Machine-learning estimates for possibly hypothetical materials (not first-principles results)

As2BiMnO8 in Cmmm
functional: ML-r2SCAN+U shifted to the HSE06 gap
long-wavelength limit of the optical refractive index n∞: 2.23

Mg2Mn3O8 in P63mc
functional: ML-r2SCAN+U shifted to the HSE06 gap
long-wavelength limit of the optical refractive index n∞: 2.26

AgBSe2 in Pna21
functional: ML-r2SCAN shifted to the HSE06 gap
long-wavelength limit of the optical refractive index n∞: 2.74

HfO8Si2Sr2 in R-3m
functional: ML-r2SCAN+rVV10 shifted to the HSE06 gap
long-wavelength limit of the optical refractive index n∞: 1.76